Machine-learning estimates, not calculations

crystal  case  method  result
baddeleyite-type HfO2  N_i defect and Sc substituting for Hf on neighbouring sites  surrogate HSE06  binding energy of the pair in charge state +1 0.93 eV
4H-SiC  Ag_C-F_C pair  surrogate HSE06  binding energy (positive if they attract) (Fermi level at mid-gap) 2.87 eV